yttrium nickel hafnium nitride Y<sub>3</sub>NiHfN<sub>5</sub> [R3m, rhombohedral] by ML-DFT (r2SCAN) (remark: without LO-TO splitting) => ω<sub>max</sub>(Γ) 648 cm⁻¹
Hf6C5N [C2/m] by ML-DFT (r2SCAN) (remark: without LO-TO splitting) => ω<sub>max</sub>(Γ) 696 cm⁻¹